Estimates, from a fitted model

For each compound: ML-estimated work function φ [eV]; ML-estimated Young's modulus [gigapascals]; ML-estimated Debye temperature [K]
barium sulfite is 4.11, 62, 295
lutetium tritelluride is 4.81, 59, 168
Sn2Ti is 4.36, 138, 309
LaSi5.97Ge0.03 is 4.17, 122, 456
GePd2O4 is 5.67, 150, 401
Pb0.4Ba0.6Se is 3.91, 54, 179
SiLi6OSnBr3 is 3.99, 37.2, 249
CH6NGeF3 is 5.06, 19.5, 277
GaH9C3 is 4.86, 12.8, 268
NaSrTe is 2.69, 40.9, 203
Ce3Si4 is 3.33, 116, 317
Ta6Na is 3.20, 153, 219
Ca0.7Sr0.3Pd3P (Pnma) is 3.97, 118, 238
Sn0.99B0.01 is 4.30, 51, 194
CsSb2Ru2 (I4/mmm) is 1.77, 55, 183
MnPdS2 is 4.95, 67, 257
Hg2Co2VHo is 4.05, 121, 241
SrN2O4 (I41/amd) is 4.59, 36.6, 279
Zr0.1Ti0.9C0.96 (Fm-3m) is 4.33, 445, 882
K2SeI6 (Fm-3m) is 5.17, 15.2, 114
SnTe2 is 5.13, 36.7, 153
SnAs2S6 is 5.13, 32.5, 209
Bi1.24Sb0.76Te4Pb is 5.09, 51, 159
DyEu is 2.66, 29.3, 130
NdB12 is 3.46, 444, 995
Sr5Ca2Ni3Sb5F10 is 3.70, 65, 266
Ag2SnAs2S6 is 5.47, 38.5, 203
GeH6CI3N is 4.76, 14.1, 156
rubidium lead trichloride is 4.60, 22.7, 150
Cs0.02Rb0.98Hg2 is 2.81, 14.5, 94.7
TiNi8 is 4.89, 223, 446
Sn2Al2CaBaN6 is 4.20, 177, 469